Every entry in this file is a machine-learned estimate of what the listed functional would return, not a calculated or measured result. Some random noise has been added.

The entry for Au(111) on ZrO2(001) (baddeleyite structure) with Cl at a coverage of 1.05 ML trapped beneath the film (remark: not checked against measurements) records the ML-predicted r2SCAN film-substrate work of separation (including relaxation, with the impurity remaining on the surface where it is more stable) as 0.52 J/m2.
Result for TiSi-ended Mn5Si3-type Ti5Si3(0001) coated with Cu(001), with 6.3e14 atoms/cm² of H at the boundary (remark: this method has passed no lab check, and failed one on pairs that react), ML-predicted r2SCAN+rVV10 level, film-substrate work of separation (including relaxation, with the impurity remaining on the surface where it is more stable): about 2.75 J/m2.
Based on ML-predicted r2SCAN, the film-substrate work of separation (including relaxation, with the impurity remaining on the surface where it is more stable) for the interface between In(101) and Ni2Si(210) (Co2Si structure) containing O at a dose of 8.9e14 cm^-2 (remark: not checked against measurements) is estimated at about 1.19 J/m².
Our ML-predicted r2SCAN estimate of the relaxed work of separation (impurity left on the energetically preferred surface) for CoAl(110)/rock salt-type TiC(001) with 5.4 atoms of Cl per square nanometre between film and substrate (remark: not checked against measurements) is 0.1 J/m².
The ML-predicted r2SCAN value of the interfacial work of separation for In(101) bonded to ScPO4(100) (zircon structure) with C at a dose of 4.4e14 cm^-2 in between (remark: not checked against measurements) is about 0.1 J/m2.
